# Estimates from a network trained on simulations (not first-principles results)

[ML-r2SCAN, quasi-harmonic to first order] MnYPO6 in P312, trigonal: mean linear thermal expansion at 300 K by r2SCAN = 4.4 10⁻⁶/K
[ML-r2SCAN, quasi-harmonic to first order] Ni3Cu in Imm2, orthorhombic: mean linear thermal expansion at 300 K by r2SCAN = 12.2 10⁻⁶/K
[ML-r2SCAN+rVV10, quasi-harmonic to first order] GaScMgS4 in Imma, orthorhombic: mean linear thermal expansion at 300 K by r2SCAN = 7.7 10⁻⁶/K
[ML-DFT (r2SCAN)] CdMo2H6C6N2O4 in P-1, triclinic: mean linear thermal expansion at 300 K = 14.6 ppm/K
[ML-DFT (r2SCAN)] MgNi3B3Ir in P-3m1, trigonal: mean linear thermal expansion at 300 K = 9.8 ppm/K
[ML-r2SCAN, quasi-harmonic to first order] PuNiSrS3 in I4/mmm, tetragonal: mean linear thermal expansion at 300 K by r2SCAN = 15.0 10⁻⁶/K
[ML-DFT (r2SCAN)] Sr3SiF10 in R-3, rhombohedral: mean linear thermal expansion at 300 K = 19.8 ppm/K
[ML-r2SCAN+rVV10, quasi-harmonic to first order] BiLa2SbO4 in P2_1/m, monoclinic: mean linear thermal expansion at 300 K by r2SCAN = 10.3 10⁻⁶/K
[ML-r2SCAN, quasi-harmonic to first order] Ni9Cu3HfY3 in Cm, monoclinic: mean linear thermal expansion at 300 K by r2SCAN = 11.4 10⁻⁶/K
[ML-r2SCAN, quasi-harmonic to first order] HfTa2Fe6C2 in Fm-3m: mean linear thermal expansion at 300 K by r2SCAN = 6.5 10⁻⁶/K
[ML-DFT (r2SCAN)] antiperovskite InY3C: mean linear thermal expansion at 300 K = 7.9 ppm/K
[ML-DFT (r2SCAN)] Sr2In2O5 in Ima2: mean linear thermal expansion at 300 K = 9.7 ppm/K
[ML-DFT (r2SCAN)] NdSc3Hf4O14 in R-3m: mean linear thermal expansion at 300 K = 11.0 ppm/K
[ML-r2SCAN, quasi-harmonic to first order] Ga4Cd4Th6Y3 in Pc, monoclinic: mean linear thermal expansion at 300 K by r2SCAN = 11.3 10⁻⁶/K
[ML-r2SCAN+rVV10] AgSn2Te3 in P4/mmm: mean linear thermal expansion at 300 K = 18.9 ppm/K
[ML-r2SCAN+rVV10, quasi-harmonic to first order] Sr2Cu2S3 in C2/m: mean linear thermal expansion at 300 K by r2SCAN = 15.0 10⁻⁶/K